# Neural-network predictions for materials that may not exist (not first-principles results)

- BiTl5S4 (space group C2/m): ML-r2SCAN+rVV10 effective hole mass 0.45 m₀
- Ag2Hg4Cd2Al2TeS9 (space group C2): ML-DFT (r2SCAN) electronic contribution to the dielectric constant from r2SCAN 7.13
- Ca3WO6 (space group C2/m), (110) surface, from the bulk band edges: ML-hybrid DFT (HSE06) ionization potential 5.34 eV
- YSc7P7O28(NO4) (space group Fmm2): ML-hybrid DFT (HSE06) estimated band gap 4.47 eV